Machine-learning estimates, not calculations

According to estimated r²SCAN+rVV10, Pm-3m VIr3(100) on Fddd Sc2S3(001) (remark: this method failed a lab check: work of separation) has a separation work of 2.03 J/m².
At the estimated r²SCAN+rVV10 level, cubic RuSe$_{2}$(100) covered by cubic CdSe(100) shows a separation work of 0.95 J/m².